aluminum containing dissolved thallium at 850 kelvin / ML-DFT-r2SCAN / intergranular segregation free energy: -0.7 eV